A fitted model's guesses for materials that may not exist (not simulated directly)

LaMg$_{3}$N$_{3}$ (Pnma, orthorhombic) | ML-r2SCAN meta-GGA | ε$_{inf}$ 6.44
Cd$_{6}$FeSbP$_{6}$O$_{23}$ (P$\bar{1}$, triclinic) | ML-r2SCAN meta-GGA | ion-clamped dielectric constant (r²SCAN) 3.40
rhombohedral CsTlS₄O₆ (R-3m, No. 166) | ML-HSE06 hybrid DFT | ε$_{inf}$ 2.91
InAsF$_{6}$ (R$\bar{3}$, rhombohedral) | ML-r2SCAN meta-GGA | ε$_{inf}$ 2.53
Cd$_{3}$PdS$_{2}$ (I4$_{1}$/a, tetragonal) | ML-r2SCAN meta-GGA | ε$_{inf}$ 11.6
Cd$_{3}$BeS$_{4}$ (I$\bar{4}$2m, tetragonal) | ML-r2SCAN and r2SCAN+rVV10 | ε$_{inf}$ 5.43
MnBAsSe (R3m, rhombohedral) | ML-HSE06 hybrid DFT | ε$_{inf}$ 8.6
Ba4OS3 (Pmm2) | ML-HSE06 hybrid DFT | ε$_{inf}$ 4.19
C$_{8}$H$_{3}$Cl$_{2}$FN$_{2}$ (P2$_{1}$/c, monoclinic) | ML-r2SCAN meta-GGA | ε$_{inf}$ 3.06
calcium sulfate (P31m, trigonal) | ML-HSE06 hybrid DFT | ε$_{inf}$ 2.35
copper germanate (P2$_{1}$/c, monoclinic) | ML-HSE06 hybrid DFT | ε$_{inf}$ 4.16
Zn$_{3}$Se$_{2}$S (Cc, monoclinic) | ML-r2SCAN meta-GGA | ε$_{inf}$ 6.10
ZrSeTe (R3, rhombohedral) | ML-r2SCAN meta-GGA | ε$_{inf}$ 13.9
MgGeF6 (R-3) | ML-r2SCAN+U | ε$_{inf}$ 2.00
Sr$_{2}$CdP$_{2}$ (Cc, monoclinic) | ML-r2SCAN and r2SCAN+rVV10 | ε$_{inf}$ 8.3
CrOI (Pmmn, orthorhombic) | ML-r2SCAN+U+rVV10 and HSE06 | ε$_{inf}$ 5.57